{"formula": "In0.4375Ga0.5625As0.625P0.375/GaAs0.5625P0.4375 on GaAs(001)", "xc": "ML-HSE06 with spin–orbit coupling", "remark": "this method failed a lab check", "hole barrier from the first layer into the second [eV]": 0.08}
{"formula": "GaN/Cd0.125Zn0.875O on MgO(10−10)", "xc": "ML-HSE06 with spin–orbit coupling", "remark": "this method failed a lab check", "hole barrier from the first layer into the second [eV]": -0.14}
{"formula": "Si0.5Ge0.4375Sn0.0625/HgxZn1−xSe (x = 0.1875), coherently strained to (001)-oriented Si0.5625Ge0.4375", "xc": "ML-HSE06 with spin–orbit coupling", "remark": "this method failed a lab check", "hole barrier from the first layer into the second [eV]": 0.83}
{"formula": "In0.25Ga0.75P0.1875Sb0.8125/InxAl1−xAs (x = 0.5625), coherently strained to (001)-oriented InP", "xc": "ML-HSE06 with spin–orbit coupling", "remark": "this method failed a lab check", "hole barrier from the first layer into the second [eV]": 0.98}
{"formula": "GaAs1−xSbx (x = 0.625)/AlAs1−xSbx (x = 0.6875), coherently strained to (001)-oriented In0.125Ga0.875As", "xc": "ML-HSE06 with spin–orbit coupling", "remark": "this method failed a lab check", "hole barrier from the first layer into the second [eV]": 0.38}
{"formula": "In0.3125Ga0.6875N/ZnO on Al0.8125Ga0.1875N(0001)", "xc": "ML-HSE06 with spin–orbit coupling", "remark": "this method failed a lab check", "hole barrier from the first layer into the second [eV]": 0.28}
{"formula": "InAs/In0.9375Al0.0625As0.8125Sb0.1875, coherently strained to (001)-oriented InP", "xc": "ML-HSE06 with spin–orbit coupling", "remark": "this method failed a lab check", "hole barrier from the first layer into the second [eV]": -0.22}
{"formula": "In0.375Al0.625P/GaAs0.375P0.625 on Si0.5Ge0.5(001)", "xc": "ML-HSE06 with spin–orbit coupling", "remark": "this method failed a lab check", "hole barrier from the first layer into the second [eV]": -0.53}
{"formula": "Si/Si0.6875Ge0.28125Sn0.03125, coherently strained to (001)-oriented Si0.875Ge0.125", "xc": "ML-HSE06 with spin–orbit coupling", "remark": "this method failed a lab check", "hole barrier from the first layer into the second [eV]": -0.36}
{"formula": "InxAl1−xAs (x = 0.1875)/In0.125Ga0.875As0.9375P0.0625, coherently strained to (110)-oriented Al0.8125Ga0.1875As", "xc": "ML-HSE06 with spin–orbit coupling", "remark": "this method failed a lab check", "hole barrier from the first layer into the second [eV]": -0.40}
{"formula": "GaAs1−xSbx (x = 0.75)/AlSb, coherently strained to (110)-oriented GaSb", "xc": "ML-HSE06 with spin–orbit coupling", "remark": "this method failed a lab check", "hole barrier from the first layer into the second [eV]": 0.35}
{"formula": "AlAs/Si1−xSnx (x = 0.0625), coherently strained to (001)-oriented Ge", "xc": "ML-HSE06 with spin–orbit coupling", "remark": "this method failed a lab check", "hole barrier from the first layer into the second [eV]": -0.59}
{"formula": "Si0.8125Ge0.1875/Si on GaSb(001)", "xc": "ML-HSE06 with spin–orbit coupling", "remark": "this method failed a lab check", "hole barrier from the first layer into the second [eV]": 0.09}
{"formula": "In0.125Al0.875As0.0625Sb0.9375/In0.4375Al0.5625As0.5P0.5 on InAs(001)", "xc": "ML-HSE06 with spin–orbit coupling", "remark": "this method failed a lab check", "hole barrier from the first layer into the second [eV]": 0.51}
{"formula": "In0.4375Ga0.5625As0.625P0.375/AlAs1−xSbx (x = 0.0625), coherently strained to (001)-oriented GaAs", "xc": "ML-HSE06 with spin–orbit coupling", "remark": "this method failed a lab check", "hole barrier from the first layer into the second [eV]": 0.34}
{"formula": "GaAs1−xSbx (x = 0.9375)/In0.5625Al0.4375As0.375Sb0.625, coherently strained to (001)-oriented InAs", "xc": "ML-HSE06 with spin–orbit coupling", "remark": "this method failed a lab check", "hole barrier from the first layer into the second [eV]": 0.28}
{"formula": "AlAs1−xSbx (x = 0.5625)/InxAl1−xAs (x = 0.4375), coherently strained to (001)-oriented InP", "xc": "ML-HSE06 with spin–orbit coupling", "remark": "this method failed a lab check", "hole barrier from the first layer into the second [eV]": 0.36}
{"formula": "InxAl1−xAs (x = 0.1875)/Si1−xGex (x = 0.90625), coherently strained to (001)-oriented GaP0.5Sb0.5", "xc": "ML-HSE06 with spin–orbit coupling", "remark": "this method failed a lab check", "hole barrier from the first layer into the second [eV]": -1.05}
{"formula": "GaAs1−xSbx (x = 0.8125)/InxAl1−xAs (x = 0.1875), coherently strained to (001)-oriented In0.5625Ga0.4375As0.3125P0.6875", "xc": "ML-HSE06 with spin–orbit coupling", "remark": "this method failed a lab check", "hole barrier from the first layer into the second [eV]": 1.33}
{"formula": "ZnSe/ZnSe on Ge(110)", "xc": "ML-HSE06 with spin–orbit coupling", "remark": "this method failed a lab check", "hole barrier from the first layer into the second [eV]": 0.00}
{"formula": "In0.3125Al0.6875As0.6875P0.3125/CdxMg1−xSe (x = 0.0625), coherently strained to (001)-oriented InP", "xc": "ML-HSE06 with spin–orbit coupling", "remark": "this method failed a lab check", "hole barrier from the first layer into the second [eV]": 1.46}
{"formula": "CdS0.75Te0.25/Zn0.5625Mg0.4375Se on GaSb(001)", "xc": "ML-HSE06 with spin–orbit coupling", "remark": "this method failed a lab check", "hole barrier from the first layer into the second [eV]": 0.25}
{"formula": "InxAl1−xAs (x = 0.25)/Zn0.5625Mg0.4375S0.75Se0.25, coherently strained to (110)-oriented GaAs", "xc": "ML-HSE06 with spin–orbit coupling", "remark": "this method failed a lab check", "hole barrier from the first layer into the second [eV]": 1.58}
{"formula": "Al0.5Ga0.5As0.125P0.875/InxAl1−xP (x = 0.25), coherently strained to (110)-oriented Ge", "xc": "ML-HSE06 with spin–orbit coupling", "remark": "this method failed a lab check", "hole barrier from the first layer into the second [eV]": 0.27}